Estimated by a model fitted to DFT

- film of LaCuO3(01-12) on CuBSe2(101): surrogate r²SCAN+rVV10 (remark: this method failed a lab check: work of separation) work of separation (WoS) 1.42 J/m2
- film of SrTl(110) on Ag(100): surrogate r²SCAN+rVV10 work of separation (WoS) 1.71 J/m2
- film of TiN(100) on Pb(110): surrogate r²SCAN+rVV10 work of separation (WoS) 0.79 J/m2
- Ir(001) on Ni2B(101) (CuAl2 structure): surrogate r²SCAN+rVV10 (remark: this method has passed no lab check, and failed one on pairs that react) interfacial cleavage energy 4.94 J/m2
- film of LiBr(110) on SnO(001): surrogate r²SCAN+rVV10 work of separation (WoS) 0.28 J/m2
- film of CaAg(010) on SiTe2(01-11): surrogate r²SCAN+rVV10 work of separation (WoS) 1.54 J/m2
- Cmcm YGe3(010) on Pm-3m TiRe(100): surrogate r²SCAN+rVV10 work of separation (WoS) 4.52 J/m2
- film of Zr3Si(110) on Ti3AlC2(0001): surrogate r²SCAN+rVV10 work of separation (WoS) 3.68 J/m2
- film of SrBr2(001) on CaWO4(001): surrogate r²SCAN+rVV10 work of separation (WoS) 0.54 J/m2
- film of IrO2(100) on LaCuO3(01-12): surrogate r²SCAN+rVV10 work of separation (WoS) 2.43 J/m2
- film of Cr2AlC(0001) on InF3(01-12): surrogate r²SCAN+rVV10 (remark: this method failed a lab check: work of separation) work of separation (WoS) 2.62 J/m2
- film of TaB(111) on Ta2B(101): surrogate r²SCAN+rVV10 work of separation (WoS) 7.93 J/m2